Within ML-DFT-r2SCAN, In3Fe intermetallic (space group No. 71) is found to have a rigidity modulus of 25.1 GPa. Within ML-DFT-r2SCAN, As2FrO8Sb (space group No. 147) (remark: without LO-TO splitting) is found to have a maximum zone-center phonon frequency (no LO-TO splitting) of 974 cm-1.